Machine-learning estimates, not calculations

Compound	Symmetry	System	Theory	Result
HfO2	Pca21	nearest-neighbor pair of a Si atom occupying a Hf site and substitutional Sc on the Hf sublattice	surrogate HSE06	pair binding energy (Sc_Hf(-1) + Si_Hf(-1) → Sc_Hf–Si_Hf(-2)) 0.06 eV
4H-SiC	-	Ti occupying one Si site and the Au-on-Si substitution side by side	estimated HSE06	complex binding energy for total charge -1 0.3 eV
α-Al2O3	-	C on Al's site next to interstitial Co	ML-predicted HSE06	binding energy of the pair in charge state +1 2.19 eV
silicon	-	fluorine atom at an interstitial site next to interstitial silicon	surrogate HSE06	defect-pair binding energy for F_i(+1) + Si_i(0) → F_i–Si_i(+1) 1.98 eV
wurtzite AlN	-	extra Fe atom between lattice sites in the first coordination shell of substitutional Be on the Al site	estimated HSE06	binding energy (positive if they attract) (Be_Al(-1) + Fe_i(+1) → Be_Al–Fe_i(0)) 1.27 eV